# Output of a DFT surrogate for known or invented materials (not simulated directly)

InNi3PbS3Ti3 (P-6m2, #187); ML-r2SCAN; G-modulus 44.8 GPa
non-crystalline Si0.48Ge0.34Se0.18; ML-r2SCAN+rVV10 (remark: a learned potential made the glass); formation energy 0.05 eV atom⁻¹
Ca4GaAl (F-43m), Al and Ga on each other's sites, charge: 0; ML-r2SCAN; formation energy of a pair of neighbouring anti-site defects 0.25 eV
trigonal ZrTe2(0001)/cubic GaP(110) stack; ML-r2SCAN+rVV10 with HSE06 band edges (remark: this method failed a lab check); n-SBH 1.47 eV
AgN2Sc3 (P6_3/mmc, #194); ML-r2SCAN+rVV10; G-modulus 68 GPa
non-crystalline S0.64Sb0.36; ML-r2SCAN (remark: a learned potential made the glass); DC dielectric constant 19.1
Sc(0001)/MoB(112) interface; ML-r2SCAN+rVV10 (remark: this method failed a lab check); work of separation 4.16 J m⁻²
B6Li (Cmmm, #65), Mn_Li; an ML model of the study of a defect (r2SCAN, against HSE06's band edges) (remark: further charges may be stable); mid-gap defect formation energy in the most favourable chemical-potential limit 1.37 eV
CoNi5O8ScTe4 (I-42m, #121); ML-HSE06; estimated band gap E_g 0.00 eV
non-crystalline silicon scandium oxynitride (Si0.65Sc0.35O1.26N0.376); ML-r2SCAN (remark: a learned potential made the glass); formation energy -2.69 eV atom⁻¹
Cd2MgSe3 (Cmc2_1, #36); ML-HSE06 (remark: without LO-TO splitting); top zone-centre optical mode 287 1/cm
Ba3Mn2Fe4Bi3As3 (P63mc); ML-r2SCAN; ε_s 22.5
Re(0001)/Bi2O3(010) interface; ML-r2SCAN+rVV10 with HSE06 band edges; n-SBH 1.08 eV
amorphous Ta56B30W14; ML-r2SCAN (remark: a learned potential made the glass); formation energy -0.15 eV atom⁻¹
V3Sn deposited on Ga2AsSb(110); ML-r2SCAN; interfacial energy per unit area (γ_int) 0.72 J m⁻²
Ca2F2O (Fddd, #70); ML-r2SCAN; hole effective mass 4.3 mₑ